Neural-network predictions for known or invented materials

1. a-Zn0.22Ge0.38As0.25Se0.15: ML-r2SCAN meta-GGA (remark: a learned potential made the glass) static dielectric constant 19
2. a-Al0.42Si0.33Mg0.16Pb0.09O1.54: ML-r2SCAN meta-GGA (remark: a learned potential made the glass) static dielectric constant 8
3. amorphous In31Sn29Ir27Ga13 oxide: ML-r2SCAN meta-GGA (remark: a learned potential made the glass) static dielectric constant 15
4. amorphous Ti22In23Ba43S12: ML-r2SCAN meta-GGA (remark: a learned potential made the glass) static dielectric constant 17
5. a-Ge0.1Si0.47Sb0.43: ML-r2SCAN meta-GGA (remark: a learned potential made the glass) static dielectric constant 21
6. a-Ge0.7Ga0.23Si0.07O1.885: ML-r2SCAN meta-GGA (remark: a learned potential made the glass) static dielectric constant 6.7
7. amorphous In70Mg23Nb7 oxide: ML-r2SCAN meta-GGA (remark: a learned potential made the glass) static dielectric constant 16
8. amorphous Ag67Zr33 oxide: ML-r2SCAN meta-GGA (remark: a learned potential made the glass) static dielectric constant 20
9. a-Nb0.42Ga0.33Si0.18Mg0.07O1.975: ML-r2SCAN meta-GGA (remark: a learned potential made the glass) static dielectric constant 12
10. amorphous (SiO2)0.947(Al2O3)0.042(P2O5)0.011: ML-r2SCAN meta-GGA (remark: a learned potential made the glass) static dielectric constant 3.9
11. a-Sn0.44Al0.27Zn0.21Ga0.08O1.615: ML-r2SCAN meta-GGA (remark: a learned potential made the glass) static dielectric constant 13
12. amorphous Co58Sr42 oxide: ML-r2SCAN meta-GGA (remark: a learned potential made the glass) static dielectric constant 13